Estimated by a model fitted to DFT

ML-predicted r2SCAN+rVV10 gives IrGe4(10-11) deposited on YH2(111) a W_sep of 1.87 J/m^2.
ML-predicted r2SCAN+rVV10 gives ErMg(100) deposited on K(110) a W_sep of 0.72 J/m^2.
ML-predicted r2SCAN+rVV10 predicts that WB(001) deposited on Sr3Ti2O7(001) (remark: this method failed a lab check: work of separation) has a W_sep of 1.1 J/m^2.
ML-predicted r2SCAN+rVV10 predicts that Fe2B(001) deposited on Nb5Se4(100) has a W_sep of 2.1 J/m^2.
ML-predicted r2SCAN+rVV10 gives Y2C3(110) deposited on SiGe(110) (remark: this method failed a lab check: work of separation) a W_sep of 2.53 J/m^2.
ML-predicted r2SCAN+rVV10 gives NaLuS2(10-14) deposited on cubic ZnS(110) a W_sep of 0.72 J/m^2.
ML-predicted r2SCAN+rVV10 predicts that P-3m1 HfS2(0001) on R-3 CaSnO3(01-12) has a W_sep of 0.4 J/m^2.
ML-predicted r2SCAN+rVV10 gives Be(10-10) deposited on Zr2Se(110) a W_sep of 3.29 J/m^2.